Surrogate-model predictions

crystal	theory	remark	W_sep [J/m2]
cobalt disilicide (111)/SrZn2As2(10-11) interface	ML-r²SCAN+rVV10	this method failed a lab check: work of separation	1.04
LuPd(110)/aluminum antimonide (110) interface	ML-r²SCAN+rVV10	this method failed a lab check: work of separation	1.85
gallium arsenide (110)/lanthanum rhodate (001) interface	ML-r²SCAN+rVV10	-	1.81
Pm-3n Nb3Te(100) on P6/mmm YB2(11-20)	ML-r²SCAN+rVV10	-	3.29
Pnna GeAsSe(001) on Pm-3m LaAlO3(110)	ML-r²SCAN+rVV10	-	0.32
AgMg(110)–α-cristobalite-type silica(001) interface	ML-r²SCAN+rVV10	this method failed a lab check: a work of adhesion's change between two substrates	1.86
NdMg2(100)/niobium(110) interface	ML-r²SCAN+rVV10	-	2.59
YIr2(111)/ruthenium dioxide (101) interface	ML-r²SCAN+rVV10	-	4
Cmcm NbB(111) on P4/mcc NbTe4(111)	ML-r²SCAN+rVV10	-	2.06
Fm-3m Al(111) on Fm-3m HfB12(110)	ML-r²SCAN+rVV10	-	2.86
cadmium silicon arsenide (101)/strontium sulfide (100) interface	ML-r²SCAN+rVV10	-	0.36
TiAl(101) on CoO-ended PtCoO2(01−11) (delafossite structure)	ML-r²SCAN+rVV10	this method has passed no lab check, and failed one on pairs that react	3.73